Rough figures, taken from calculations and perturbed at random

| crystal | space group | case | theory | remark | result |
|---|---|---|---|---|---|
| monoclinic HfO2 | P21/c | In on Hf's site next to In on Hf's site | approximate DFT-HSE06 | - | association energy (neutral pair from neutral constituents, isolated defects minus complex) 1.21 eV |
| 4H-silicon carbide | P6_3mc | O-on-C substitution neighboring N at an interstitial site | approximate DFT-HSE06 | O_C–N_i(0) can rearrange into a lower defect; O_C–N_i can rearrange into a lower defect; N_i can rearrange into a lower defect | association energy (n-type limit, EF = Ec, isolated defects minus complex) 1.84 eV |
| silicon | - | substitutional As dopant neighboring a Si interstitial | approximate DFT-HSE06 | - | (3+/+) charge transition level above the VBM 0.29 eV |
| alpha-alumina | - | C-on-O substitution neighboring a Ca-on-Al substitution | approximate DFT-HSE06 | - | association energy (neutral pair from neutral constituents, isolated defects minus complex) 2.62 eV |